Estimated by a model fitted to DFT

With estimated r2SCAN+rVV10, we obtain for P6222 TaGe2(10-11) on R-3m RbHoSe2(0001) (remark: this method failed a lab check: work of separation) an ideal work of separation of 0.36 J m⁻².

Calculations on the NiAs (10-10)/Ba2HfS4 (001) interface with estimated r2SCAN+rVV10 (remark: this method failed a lab check: work of separation) yield an ideal work of separation of 0.59 J m⁻².

Calculations on the In2Ge2O7 (110)/CsN3 (112) interface with estimated r2SCAN+rVV10 yield an ideal work of separation of 0.65 J m⁻².

Calculations on the LaZn (110)/CaTi2O4 (001) interface with estimated r2SCAN+rVV10 yield an ideal work of separation of 1.67 J m⁻².

Calculations on the Nb3Se4 (10-10)/ferroelectric orthorhombic HfO2 (110) interface with estimated r2SCAN+rVV10 (remark: this method failed a lab check: work of separation) yield an ideal work of separation of 1.66 J m⁻².

Calculations on the Ni3C (01-12)/ScPt (110) interface with estimated r2SCAN+rVV10 yield an ideal work of separation of 3.71 J m⁻².

Calculations on the LaCuO3 (10-14)/MnIr (112) interface with estimated r2SCAN+rVV10 yield an ideal work of separation of 3.51 J m⁻².

With estimated r2SCAN+rVV10, we obtain for the RuAl (111)/YbHg (110) interface an ideal work of separation of 3.11 J m⁻².

Calculations on Pt (111)/YSi (111) with estimated r2SCAN+rVV10 (remark: this method has passed no lab check, and failed one on pairs that react) yield an ideal work of separation of 3.97 J m⁻².

Calculations on the Ta2Te3 (20-1)/HfSiS (001) interface with estimated r2SCAN+rVV10 yield an ideal work of separation of 0.33 J m⁻².

With estimated r2SCAN+rVV10, we obtain for the YB2 (11-20)/PbZrO3 (001) interface (remark: this method failed a lab check: work of separation) an ideal work of separation of 1.63 J m⁻².

With estimated r2SCAN+rVV10, we obtain for the Ta3B2 (110)/CaCl2 (110) interface (remark: this method failed a lab check: work of separation) an ideal work of separation of 1.01 J m⁻².

With estimated r2SCAN+rVV10, we obtain for P63/mmc Ta2GaC(0001) on Fm-3m Na2S(111) (remark: this method failed a lab check: work of separation) an ideal work of separation of 0.95 J m⁻².

With estimated r2SCAN+rVV10, we obtain for the YIr2 (110)/InTaO4 (010) interface (remark: this method failed a lab check: work of separation) an ideal work of separation of 2.06 J m⁻².

With estimated r2SCAN+rVV10, we obtain for the ZrGe2 (010)/HfIr3 (100) interface an ideal work of separation of 6.02 J m⁻².

With estimated r2SCAN+rVV10, we obtain for Fm-3m ThSe(100) on R-3m Ti5Al2C3(0001) an ideal work of separation of 2.27 J m⁻².